These calculated values have been blurred a little, so none is exact

approximate HSE06 gives Hf substituting for Zr directly beside one Si atom in place of a host Zr atom in monoclinic ZrO2 a thermodynamic charge transition level (+1/0) from the valence band of 0.98 eV.